# A fitted model's guesses for possibly hypothetical materials (not calculations)

The (Au_Cd + Cd_Au) defect complex in AuCd2 [Fm-3m] (charge: 0) was studied in ML-r²SCAN, where its antisite pair formation energy (nearby sites) equals 0.7 eV.
The (Ir_Zn + Zn_Ir) defect complex in Ba2ZnIr2O7 [P-421m] (charge: 0) was studied in ML-r²SCAN, where its antisite pair formation energy (nearby sites) equals 1.3 eV.
Cd and S on each other's sites in AgCd2GaS4 [Pmn21] (charge: 0) was studied in ML-r²SCAN+rVV10, where its antisite pair formation energy (nearby sites) equals 4.5 eV.
Within ML-r²SCAN, the (Ni_Ti + Ti_Ni) defect complex in TiNiC2 [P4/mmm] (charge: 0) is found to have an antisite pair formation energy (nearby sites) of 2.1 eV.
Within ML-r²SCAN, the (Si_Mg + Mg_Si) defect complex in Mg7SiN6 [Ibam] (charge: 0) is found to have an antisite pair formation energy (nearby sites) of 1.8 eV.
Within ML-r²SCAN, the (Y_Bi + Bi_Y) defect complex in YBi6SbS12 [P21/m] (charge: 0) is found to have an antisite pair formation energy (nearby sites) of -0.1 eV.
The (Au_Ca + Ca_Au) defect complex in BaCaCdAu3 [Cm] (charge: 0) was studied in ML-r²SCAN, where its antisite pair formation energy (nearby sites) equals 1.6 eV.
Within ML-r²SCAN, the (Rh_Zn + Zn_Rh) defect complex in Hf2Rh4Zn3 [C2/m] (charge: 0) is found to have an antisite pair formation energy (nearby sites) of 0.7 eV.
The (As_Pt + Pt_As) defect complex in Sr2In3As2Pt3 [I4/mmm] (charge: 0) was studied in ML-r²SCAN, where its antisite pair formation energy (nearby sites) equals 1.0 eV.
W and V on each other's sites in V2W3Mo3 [Immm] (charge: 0) was studied in ML-r²SCAN, where its antisite pair formation energy (nearby sites) equals 0.1 eV.
Within ML-r²SCAN, the (Nb_Ti + Ti_Nb) defect complex in Ti2NbN [P63/mmc] (charge: 0) is found to have an antisite pair formation energy (nearby sites) of 0.8 eV.
Within ML-r²SCAN, the (Ni_Ru + Ru_Ni) defect complex in YNiRuP2 [P-4m2] (charge: 0) is found to have an antisite pair formation energy (nearby sites) of 0.0 eV.
The (Rh_Y + Y_Rh) defect complex in YRhZn [Cmcm] (charge: 0) was studied in ML-r²SCAN, where its antisite pair formation energy (nearby sites) equals 3.4 eV.
Ni and Ga on each other's sites in SrHoGa5Ni [Cmcm] (charge: 0) was studied in ML-r²SCAN, where its antisite pair formation energy (nearby sites) equals 0.8 eV.
Within ML-r²SCAN, the (Ti_Zr + Zr_Ti) defect complex in Sr4Ti3ZrO12 [P-1] (charge: 0) is found to have an antisite pair formation energy (nearby sites) of -0.1 eV.
The (Sc_B + B_Sc) defect complex in YSc3(BO3)4 [R32] (charge: 0) was studied in ML-r²SCAN, where its antisite pair formation energy (nearby sites) equals 2.6 eV.
Within ML-r²SCAN, the (Cu_Ga + Ga_Cu) defect complex in CuGaO2 [R-3m] (charge: 0) is found to have an antisite pair formation energy (nearby sites) of 2.9 eV.
Within ML-r²SCAN, Dy and Si on each other's sites in Dy3Si3O11 [Pn-3] (charge: 0) is found to have an antisite pair formation energy (nearby sites) of 3.7 eV.
Within ML-r²SCAN, the (Ca_Nb + Nb_Ca) defect complex in CaNb4O11 [P63] (charge: 0) is found to have an antisite pair formation energy (nearby sites) of 2.5 eV.
The (Pd_Sb + Sb_Pd) defect complex in BaPd2BiSb [P21/m] (charge: 0) was studied in ML-r²SCAN, where its antisite pair formation energy (nearby sites) equals 1.5 eV.
Within ML-r²SCAN, the (Ru_Mg + Mg_Ru) defect complex in MgRuGa [P-62m] (charge: 0) is found to have an antisite pair formation energy (nearby sites) of 1.4 eV.
The (Cu_In + In_Cu) defect complex in Cu2In2O5 [Pna21] (charge: 0) was studied in ML-r²SCAN, where its antisite pair formation energy (nearby sites) equals 1.3 eV.
Within ML-r²SCAN, the (Sc_Ru + Ru_Sc) defect complex in Sc5Ru4In [P4/mmm] (charge: 0) is found to have an antisite pair formation energy (nearby sites) of 2.2 eV.
Within ML-r²SCAN+rVV10, S and Pd on each other's sites in Y7Pd2S2 [Imm2] (charge: 0) is found to have an antisite pair formation energy (nearby sites) of 1.2 eV.
Within ML-r²SCAN, the (Cu_In + In_Cu) defect complex in Ca2Cu2In [P4/mbm] (charge: 0) is found to have an antisite pair formation energy (nearby sites) of 0.9 eV.
Within ML-r²SCAN, the (Ga_Zr + Zr_Ga) defect complex in ZrGa3 [Pm-3m] (charge: 0) is found to have an antisite pair formation energy (nearby sites) of 1.9 eV.
Within ML-r²SCAN+rVV10, the (Al_Zn + Zn_Al) defect complex in ZnAl2P2S [Pmn21] (charge: 0) is found to have an antisite pair formation energy (nearby sites) of 0.5 eV.
The (Sn_Sc + Sc_Sn) defect complex in ScSn3 [Pm-3m] (charge: 0) was studied in ML-r²SCAN, where its antisite pair formation energy (nearby sites) equals 1.2 eV.
Ga and Ru on each other's sites in ScRuGa3 [Pm-3m] (charge: 0) was studied in ML-r²SCAN, where its antisite pair formation energy (nearby sites) equals 2.0 eV.
Within ML-r²SCAN+U, the (Gd_Mo + Mo_Gd) defect complex in Gd2Mo2O7 [I41/a] (charge: 0) is found to have an antisite pair formation energy (nearby sites) of 2.5 eV.
Within ML-r²SCAN, the (Rh_Ge + Ge_Rh) defect complex in RuRhGe3 [P-4c2] (charge: 0) is found to have an antisite pair formation energy (nearby sites) of 2.1 eV.
The (N_O + O_N) defect complex in C3H5NO2SeZn [P212121] (charge: 0) was studied in ML-r²SCAN+rVV10, where its antisite pair formation energy (nearby sites) equals 1.0 eV.